Estimated by a model fitted to DFT

TiC in Fm-3m, Sn migration by the vacancy mechanism, rock-salt, on C's site, paired with a vacancy of C
functional: ML-estimated r²SCAN
migration barrier: 5.83 eV

bixbyite In₂O₃ in Ia3̄, C_O-Be_In associate
functional: estimated HSE
binding energy (neutral defects, isolated defects minus complex): 3.78 eV